Fe2Ge(11-20) surface (P-3m1, #164); ML-r²SCAN; workfunction 4.59 eV
Ba2BiRuO6 (C2/m, #12); ML-r2SCAN+U; hole effective mass m_h* 1.28 m_0
AlAs0.75Sb0.25/In0.375Al0.625As0.875Sb0.125 interface, strained to In0.25Al0.75As (001); ML-HSE06+SOC (remark: this method failed a lab check); E_c(In0.375Al0.625As0.875Sb0.125) - E_c(AlAs0.75Sb0.25) 0.01 eV
W3SiN5 (P-3m1); ML-r²SCAN; intrinsic resistivity at 300 K 32.2 μΩ cm
Fdd2 Ba3P4(010) on P42/mnm GeO2(110); ML-r2SCAN+rVV10 with HSE06 band edges; E_v(Ba3P4) - E_v(GeO2) 3.45 eV
Si(001) contacted by NbS, with B segregation; ML-r2SCAN with HSE06 band edges (remark: this method failed a lab check); electron injection barrier 0.39 eV
ZnAl2O4 (Fd-3m), Si on Al's site; ML-DD-RSH-CAM (remark: further charges may be stable); trap level E_t − E_v (+/0) 7.82 eV
Sr5Ti3Ge8N18 (R3, #146); ML-r²SCAN; rigidity modulus 59 GPa
P63mc CdS(10-10)/P63mc AlN(10-10) interface; ML-r2SCAN+rVV10 (remark: this method failed a lab check); W_sep 1.19 J/m^2
CaYMgScIn2 (R-3m, #166); ML-r²SCAN; intrinsic resistivity at 300 K 50 μΩ cm
amorphous SiO2/HfO2 stack with an oxide layer whose cations are 75% indium and 25% lutetium; ML-r²SCAN (remark: a learned potential made the glass; this method failed a lab check; the HfO2 is largely crystalline); Vth change -0.159 V
bilayer NbTe2I2; ML-r2SCAN+rVV10 (remark: this method failed a lab check); work of separation W_sep 0.238 J/m^2
largely disordered AuTi/a-HfO2 interface, with 7 interfacial O atoms per nm²; ML-r²SCAN (remark: a learned potential made the glass; this method failed a lab check); effective work function 4.20 eV
P63/mmc MoSe2(0001) on I41/a SrWO4(001); ML-r2SCAN+rVV10 (remark: this method failed a lab check); W_sep 0.34 J/m^2
ZnHfO3 (R-3, #148), Hf/Zn site exchange, charge: 0; ML-r²SCAN; defect formation energy E_form of a closely spaced antisite pair 0.68 eV
B13S2 (R-3m, #166); ML-r²SCAN; direction-averaged coefficient of linear thermal expansion (CLTE) at 300 K 3.1 ppm/K